In1 Y6 Zn1 (110) surface (space group I4/mmm)
functional: ML-r2SCAN
electron work function: 3.29 eV

tetragonal AuI(001) on top of cubic Cs2PtCl6(110)
functional: ML-r²SCAN+rVV10 with HSE06 band edges
valence band offset E<sub>v</sub>(AuI) − E<sub>v</sub>(Cs<sub>2</sub>PtCl<sub>6</sub>): 2.47 eV

amorphous Te77Sr23 oxide
functional: ML-r2SCAN
remark: a learned potential made the glass
formation energy per atom: -1.77 eV atom⁻¹

Hf1 Mg1 Rh2 (space group Fm-3m)
functional: ML-r2SCAN
predicted bandgap: 0.00 eV

In2 N3 Sc1 (space group Cmc2<sub>1</sub>), point defect N<sub>In</sub>
functional: ML-HSE06
remark: further charges may be stable
E(1+/0) - E<sub>VBM</sub>: 1.34 eV

Nd3CuGeSe7 (space group P6_3, No. 173), nickel replacing neodymium
functional: ML-r²SCAN with HSE06 band edges
remark: further charges may be stable; 4f levels left out
acceptor ionization energy (0/1-): 0.37 eV

Ag2 Ba1 Gd1 Mg4 (space group Ama2)
functional: ML-r2SCAN
free-carrier plasma frequency: 2.97 eV

ZnCr<sub>2</sub>O<sub>4</sub>(100) on top of Cu<sub>2</sub>HgGeS<sub>4</sub>(001)
functional: ML-r²SCAN+rVV10
remark: this method failed a lab check
work per unit area to separate the interface into two free surfaces: 1.04 J m-2

Ni2CdSeS2 (space group P63/mmc)
functional: ML-r2SCAN
B<sub>0</sub>: 91 GPa

Bi<sub>2</sub>OS<sub>2</sub>(001) covered by Al(100)
functional: ML-r²SCAN+rVV10 with HSE06 band edges
remark: this method failed a lab check
electron injection barrier: -0.43 eV

Al<sub>6</sub>Ge<sub>5</sub>(10-11) on top of ε-GaSe(0001), fit 2
functional: ML-r²SCAN+rVV10
remark: this method failed a lab check
work per unit area to separate the interface into two free surfaces: 0.29 J m-2

Bi1 Ga2 La6 Li6 Tb12 (space group P2/m)
functional: ML-r2SCAN
B<sub>0</sub>: 34.5 GPa

Ge1 Na2 Rh2 S6 (100) surface (space group C2/m), from the bulk band edges
functional: ML-HSE06
valence band maximum below the vacuum level: 5.60 eV

GaSb/CdTe<sub>0.0625</sub>S<sub>0.9375</sub> heterojunction, coherently strained to (001)-oriented CdSe
functional: ML-HSE06 with spin–orbit coupling
remark: this method failed a lab check
conduction band offset E<sub>c</sub>(CdS<sub>0.9375</sub>Te<sub>0.0625</sub>) − E<sub>c</sub>(GaSb): -0.57 eV

La1 Nb1 O6 Pt1 (space group P2<sub>1</sub>/c)
functional: ML-HSE06
remark: without LO-TO splitting
highest optical phonon frequency at Γ: 801 1/cm

Mg1 Mn1 S4 Zr1 (space group Imma), temperature: 300
functional: ML-r2SCAN
direction-averaged phonon thermal conductivity of the isotopically pure crystal at room temperature from the Boltzmann transport equation with r2SCAN: 3.2 W/m-K

a-Ge<sub>14.2</sub>In<sub>13.1</sub>Si<sub>8.2</sub>O<sub>64.5</sub>
functional: ML-r²SCAN+rVV10
remark: a learned potential made the glass
formation energy per atom: -2.02 eV atom⁻¹

Bi1 In1 La1 O6 Pd1 (space group Imm2)
functional: ML-HSE06
ε<sub>inf</sub>: 6.19

Li4 N9 Na2 Np3 U1 (space group P2<sub>1</sub>/c)
functional: ML-r2SCAN
formation enthalpy: -1.14 eV atom⁻¹

O8 Pb1 S2 Sb2 (space group R-3m), point defect Nb<sub>Pb</sub>
functional: ML-HSE06
remark: further charges may be stable
E(1+/0) - E<sub>VBM</sub>: 2.80 eV

C13H17NO3S3 (space group P-1)
functional: ML-r²SCAN+rVV10
effective mass of electrons: 5.9 m₀

amorphous Au70Ta30 oxide
functional: ML-r2SCAN
remark: a learned potential made the glass
static dielectric constant: 17.8

Ba1 O12 W6 (10-17) surface (space group R-3)
functional: ML-r2SCAN
surface energy: 1.07 J m-2

CaGa<sub>2</sub>As<sub>2</sub>(10-14) covered by La<sub>2</sub>BiO<sub>2</sub>(103)
functional: ML-r²SCAN+rVV10 with HSE06 band edges
remark: this method failed a lab check
electron injection barrier: 0.91 eV